These calculated values have been blurred a little, so none is exact

| formula | system | theory | (+1/0) level relative to the valence band maximum [eV] |
|---|---|---|---|
| 4H-SiC | defect pair of a vanadium dopant on a Si site and a Mg dopant on a Si site | approximate hybrid DFT (HSE06) | -0.27 |